ML-DFT-r2SCAN predicts that triclinic CaO24P4ThZn3Zr4 in P1, #1 has an E_coh with spin-orbit coupling of 6.13 eV atom⁻¹. ML-DFT-r2SCAN predicts that tetragonal Ag4TiZn in P4/mmm, #123 has an E_coh with spin-orbit coupling of 3.00 eV atom⁻¹. ML-DFT-r2SCAN gives monoclinic Li5O6Zr in C2/m, #12 an E_coh with spin-orbit coupling of 4.77 eV atom⁻¹. ML-r2SCAN+rVV10 gives orthorhombic SSeSn2 in Pmn21, #31 an E_coh with spin-orbit coupling of 3.50 eV atom⁻¹.